Estimates, from a fitted model

Columns: ML-estimated highest phonon frequency [wavenumbers]; ML-estimated formation enthalpy per atom [eV atom⁻¹]; ML-estimated Debye characteristic temperature [K]
NaC$_8$ (sodium carbide), 1589 0.04 600
Ge$_2$H$_2$O$_3$, 2121 -1.19 280
InAs$_{0.76}$Sb$_{0.24}$ (F$\bar{4}$3m), 217 -0.24 230
CK$_2$S$_3$ (C2/c), 1173 -0.83 210
RbYbF$_4$ (rubidium ytterbium fluoride), 457 -3.89 280
NaTi$_2$P$_3$O$_{12}$, 1225 -2.80 570
Ni$_3$Te$_4$ (nickel telluride), 232 -0.25 240
CsP$_4$S$_4$Cl$_2$, 617 -0.63 170